ML-r2SCAN+rVV10 predicts that Zn(0001) on SrO(001) (rock salt type) (remark: this method failed a lab check) has an ideal work of separation of 0.81 J/m2. an ML model of a learned potential predicts that amorphous Si66Se8S26 has a mass density (ρ) of 2.82 g/cm^3. an ML model of the study of adsorption in HSE06+D4 (starting from r2SCAN's structures) gives the (0 1 1) surface plane of Pb(SiO3)2 in P-1, #2 a CO adsorption energy (HSE06+D4) of -0.88 eV. ML-r2SCAN meta-GGA predicts that ThPtSi in F-43m, #216 (300 K) has an isotopically pure lattice thermal conductivity of 2.32 W/m-K. ML-r2SCAN on a learned potential's paths gives diffusion of interstitial lead in PbBi2 in P-3m1, #164 (path: the easiest) a migration barrier of 0.22 eV. ML-r2SCAN+rVV10 predicts that ordered Ga0.75Al0.25Sb in P2_1, #4 has an average LTC at 300 K excluding isotope scattering, from r2SCAN Boltzmann transport calculations of 29.7 W/m-K. ML-r2SCAN meta-GGA predicts that the (1 0 1) surface plane of AuLu4Si4 in Pnma, #62 has a γ_surf of 1.32 J/m2. ML-HSE06 + spin-orbit coupling predicts that the junction between In0.5625Al0.4375As and In0.9375Ga0.0625P, strained to AlAs0.75P0.25 (001) (remark: this method failed a lab check) has a conduction band step from In0.5625Al0.4375As to In0.9375Ga0.0625P of -0.17 eV. ML-r2SCAN+rVV10 predicts that Sb3As in Pmm2, #25 has a bulk modulus B of 44.1 GPa. ML-HSE06 hybrid DFT gives H8O7 in Cm, #8 a predicted band gap E_g of 6.43 eV. ML-r2SCAN and r2SCAN+rVV10 predicts that LaSiP3 in Pna2_1, #33 has a static relative permittivity of 17.0. ML-HSE06 hybrid DFT gives the (0 0 1) surface plane of NaGaCr2O4 in P2_1/m, #11 (from the bulk band edges) a valence band maximum below the vacuum level of 3.85 eV. ML-r2SCAN+rVV10 gives the (4 0 -1) surface plane of Sc6FeAg3Pt5 in C2/m, #12 a work function of 3.82 eV. ML-HSE06 hybrid DFT predicts that Li4CuSO6 in C2, #5 has a predicted band gap E_g of 3.68 eV. ML-r2SCAN meta-GGA gives the (001) surface of BaMnPdAs2 in I-4m2 a γ_surf of 0.65 J/m2. an ML model of the study of adsorption in HSE06 (starting from r2SCAN+rVV10's structures) gives the (110) surface of CdGeAs2 in I-42d a ΔE_S* (HSE06) of 0.08 eV.